Surrogate-model predictions

Formula; Method; Ideal work of separation [J/m2]
orthorhombic Y₄C₅(010) grown on L10 NbIr(101); estimated r2SCAN+rVV10; 3.49